Task: estimate the ML-r2SCAN, quasi-harmonic to first order result for CaTaZnCu2Au5 (space group Fm-3m).
Answer: mean linear thermal expansion coefficient at 300 K from r2SCAN 18.3 10⁻⁶/K

Q: What does ML-r2SCAN+U give for MgTiW(PO$_{4}$)$_{3}$ (space group Cc) (remark: without LO-TO splitting)?
A: The highest Γ-point phonon frequency is 1225 cm-1.

Task: estimate the ML-DFT-r2SCAN result for the dilute limit of Mn doping in face-centered cubic Pd.
Answer: solution energy relative to the elemental solute -1.64 eV

Task: estimate the ML-DFT-r2SCAN result for Li$_{2}$CaCrC$_{2}$H$_{2}$ (space group Cmcm).
Answer: estimated band gap E$_{g}$ 0.00 eV

Q: What does ML-r2SCAN+D3 give for melt-quenched amorphous Ga$_{7}$Ge$_{20}$S$_{43}$Te$_{30}$ (remark: a learned potential made the glass)?
A: The estimated E$_{gap}$ (excl. tail states) is 1.36 eV.

Task: estimate the ML-r2SCAN+rVV10 result for K$_{6}$HfZrPo$_{3}$S$_{3}$ (space group P$\bar{1}$).
Answer: B$_{0}$ 20.3 GPa

Q: What does ML-RPBE give for the (101) surface plane of GaInSi (space group Pnma)?
A: The RPBE-calculated carbon adsorption energy ΔE_C* is 3.47 eV.

Task: estimate the ML-DFT-r2SCAN result for amorphous SiO$_{2}$/HfO$_{2}$ with a mixed-oxide dipole layer (75% Dy, 25% Gd) (remark: a learned potential made the glass; this method failed a lab check; the HfO2 is largely crystalline).
Answer: V$_{th}$ shift -0.401 V

Task: estimate the ML-r2SCAN+rVV10 with HSE06 band edges result for the BaMg$_{2}$Bi$_{2}$(0001)/InP(111)A heterojunction, lattice match 2.
Answer: valence band offset (BaMg$_{2}$Bi$_{2}$ relative to InP) 0.85 eV

Task: estimate the ML-r2SCAN+rVV10 result for amorphous Si69Te31 (remark: a learned potential made the glass).
Answer: formation energy per atom (E$_{form}$) 0.13 eV per atom

Q: What does ML-DFT-r2SCAN give for Ga$_{4}$SnO$_{7}$ (space group Pmn2$_{1}$) (at T = 300 K)?
A: The k$_{L}$ (no isotope scattering) is 3.9 W m⁻¹ K⁻¹.

Q: What does ML-r2SCAN+rVV10 give for the Li$_{2}$TeO$_{3}$ bilayer (remark: this method failed a lab check)?
A: The ideal work of separation is 0.274 J m⁻².